Machine-learning estimates, not calculations

a film of hexagonal Co (10-10) on monoclinic Bi2O3 (010) was studied in ML-r2SCAN+rVV10 (remark: this method failed a lab check: work of separation), where its work of separation (WoS) equals 1.08 J m-2. a film of tetragonal Gd2BiO2 (101) on tetragonal Hf5Te4 (110) was studied in ML-r2SCAN+rVV10, where its work of separation (WoS) equals 1.14 J m-2. a film of tetragonal Nb3B2 (100) on trigonal Ta2C (10-10) was studied in ML-r2SCAN+rVV10, where its work of separation (WoS) equals 5.51 J m-2. Within ML-r2SCAN+rVV10, a film of orthorhombic RuAs2 (010) on rhombohedral Y6WO12 (11-20) is found to have a work of separation (WoS) of 1.11 J m-2. Within ML-r2SCAN+rVV10, a film of tetragonal ZnGa2S4 (100) on 4H SiC (11-20) is found to have a work of separation (WoS) of 1.29 J m-2. Within ML-r2SCAN+rVV10, a film of cubic RbBr (110) on tetragonal ZnCN2 (110) is found to have a work of separation (WoS) of 0.38 J m-2. a film of orthorhombic RuGa2 (010) on tetragonal NdOCl (001) was studied in ML-r2SCAN+rVV10, where its work of separation (WoS) equals 0.35 J m-2. a film of cubic Al (111) on hexagonal Nb2AlC (10-10) was studied in ML-r2SCAN+rVV10, where its work of separation (WoS) equals 2.2 J m-2. Within ML-r2SCAN+rVV10, a film of cubic ScPd3 (110) on monoclinic Ta2Se3 (10-1) is found to have a work of separation (WoS) of 1.53 J m-2. Fd-3m YRh2(111) on Pm-3m RbCaF3(100) was studied in ML-r2SCAN+rVV10 (remark: this method failed a lab check: work of separation), where its work of separation (WoS) equals 1.26 J m-2. Within ML-r2SCAN+rVV10, Cu(001) on SiO2(0001) (quartz structure) (remark: this method failed a lab check: a work of adhesion's change between two substrates) is found to have an interfacial cleavage energy of 0.37 J m-2. Within ML-r2SCAN+rVV10, a film of hexagonal MoC (10-10) on orthorhombic SiS2 (010) (remark: this method failed a lab check: work of separation) is found to have a work of separation (WoS) of 0.38 J m-2. a film of tetragonal Hf3Ge2 (110) on tetragonal Ta2Ni (211) was studied in ML-r2SCAN+rVV10, where its work of separation (WoS) equals 4.53 J m-2. a film of orthorhombic MoGe2 (101) on hexagonal Ti2GaN (0001) was studied in ML-r2SCAN+rVV10, where its work of separation (WoS) equals 4.13 J m-2. the Tl (0001)/M′-fergusonite-structured YTaO4 (010) interface was studied in ML-r2SCAN+rVV10 (remark: this method failed a lab check: a work of adhesion's change between two substrates), where its interfacial cleavage energy equals 0.48 J m-2. Within ML-r2SCAN+rVV10, the Ni (111)/Zr-terminated orthorhombic perovskite-structured CaZrO3 (010) interface (remark: this method failed a lab check: a work of adhesion's change between two substrates) is found to have an interfacial cleavage energy of 1.62 J m-2.